# Neural-network predictions for possibly hypothetical materials

ML-r2SCAN with HSE06 band edges predicts that Te incorporated on the O sublattice (TeO) in monoclinic Ba2MgSi2O7 (remark: further charges may be stable) has a (0/-1) charge transition level above the VBM of 5.49 eV.
ML-DD-RSH-CAM gives the S vacancy (VS) in trigonal ordered MoSe0.5S1.5 [P3m1] (remark: further charges may be stable) a (0/-1) charge transition level above the VBM of 0.83 eV.
ML-HSE06 hybrid DFT gives the In vacancy (VIn) in monoclinic PInO4 [C2/c] (remark: further charges may be stable) a (0/-1) charge transition level above the VBM of 1.44 eV.
ML-r2SCAN with HSE06 band edges predicts that Al incorporated on the Hf sublattice (AlHf) in orthorhombic Ca2HfO4 [Pbam] (remark: further charges may be stable) has a (0/-1) charge transition level above the VBM of 1.25 eV.
ML-r2SCAN with HSE06 band edges gives Na on Ba's site in BaGa2Si2O8 [C2/c] (remark: further charges may be stable) a (0/-1) charge transition level above the VBM of 1.68 eV.
ML-r2SCAN with HSE06 band edges gives As incorporated on the Se sublattice (AsSe) in monoclinic ScSe2 [C2/m] (remark: further charges may be stable) a (0/-1) charge transition level above the VBM of 0.66 eV.
ML-DD-RSH-CAM predicts that Al incorporated on the Ti sublattice (AlTi) in monoclinic TiSnO4 [Cm] (remark: further charges may be stable) has a (0/-1) charge transition level above the VBM of 1.50 eV.
ML-HSE06 hybrid DFT gives a Cu interstitial (Cu_{i}) in chalcopyrite CuInTe2 (remark: further charges may be stable) a (0/-1) charge transition level above the VBM of 1.15 eV.
ML-r2SCAN with HSE06 band edges gives Pm incorporated on the Hf sublattice (PmHf) in monoclinic HfMo2O8 [C2/c] (remark: further charges may be stable; 4f levels left out) a (0/-1) charge transition level above the VBM of 0.97 eV.
ML-r2SCAN+rVV10 with HSE06 band edges predicts that Co incorporated on the Mg sublattice (CoMg) in cubic ordered Mg0.25Cd0.75Se [P-43m] (remark: further charges may be stable) has a (0/-1) charge transition level above the VBM of 2.37 eV.
ML-r2SCAN with HSE06 band edges predicts that Al incorporated on the Ti sublattice (AlTi) in tetragonal ordered Hf0.5Ti0.5SiO4 [I41/amd] (remark: further charges may be stable) has a (0/-1) charge transition level above the VBM of 1.19 eV.
ML-DD-RSH-CAM predicts that K on Ba's site in BaZn2As2 [Pnma] (remark: further charges may be stable) has a (0/-1) charge transition level above the VBM of 0.02 eV.